Surrogate-model predictions

Crystal	Theory	Work per unit area to separate the interface into two free surfaces [J/m^2]
P6/mmm NbB2(0001) on Im-3m K(100)	ML-r2SCAN+rVV10	1.46